Predictions of a model fitted to DFT.

Q: What does ML-HSE06 give for the (2-1-16) face of MgCl3 in R-3 (from the bulk band edges)?
A: The VBM depth below vacuum is 8.9 eV.

Q: What does ML-r2SCAN+U give for the (001) face of ferric potassium sulfate (KFe(SO4)2) in C2/m (from the bulk band edges)?
A: The VBM depth below vacuum is 5.7 eV.

Task: estimate the ML-HSE06 result for the (10-2) face of SnAsO3F in P21/c (from the bulk band edges).
Answer: VBM depth below vacuum 6.8 eV

Task: estimate the ML-HSE06 result for the (010) face of BiVO4 in P2/c (from the bulk band edges).
Answer: VBM depth below vacuum 7.6 eV

Q: What does ML-r2SCAN give for the (110) face of tritin tetraoxide (Sn3O4) in P42/mbc (from the bulk band edges)?
A: The VBM depth below vacuum is 4.9 eV.

Task: estimate the ML-HSE06 result for the (010) face of NbScBa2O6 in P21/c (from the bulk band edges).
Answer: VBM depth below vacuum 7.1 eV

Q: What does ML-r2SCAN give for the (0001) face of Hf2Ag3NaO6 in P6322 (from the bulk band edges)?
A: The VBM depth below vacuum is 3.8 eV.

Q: What does ML-r2SCAN give for the (100) surface of Zn4In6Se13 in I-43m (from the bulk band edges)?
A: The VBM depth below vacuum is 6.1 eV.

Task: estimate the ML-HSE06 result for the (010) face of Ni3Ta2Se8 in Pbam (from the bulk band edges).
Answer: VBM depth below vacuum 5.7 eV

Task: estimate the ML-r2SCAN+rVV10 result for the (021) face of Ga2Cd2Se5 in P21 (from the bulk band edges).
Answer: VBM depth below vacuum 6.1 eV

Q: What does ML-HSE06 give for the (010) face of YTb3Se6 in Pnnm (from the bulk band edges) (remark: 4f levels left out)?
A: The VBM depth below vacuum is 5.7 eV.

Q: What does ML-HSE06 give for the (021) surface of AsCl7 in Pnma (from the bulk band edges)?
A: The VBM depth below vacuum is 8.0 eV.

Task: estimate the ML-r2SCAN result for the (110) face of aluminum orthoarsenate (AlAsO4) in C2/m (from the bulk band edges).
Answer: VBM depth below vacuum 8.0 eV

Task: estimate the ML-HSE06 result for the (01-12) face of Ta3Ir3Sr2Ba4O18 in P-3m1 (from the bulk band edges).
Answer: VBM depth below vacuum 4.5 eV

Task: estimate the ML-HSE06 result for the (100) face of PbGe3O7 in P21/m (from the bulk band edges).
Answer: VBM depth below vacuum 6.4 eV

Task: estimate the ML-HSE06 result for the (10-2) face of FeAsO3 in P21/c (from the bulk band edges).
Answer: VBM depth below vacuum 6.4 eV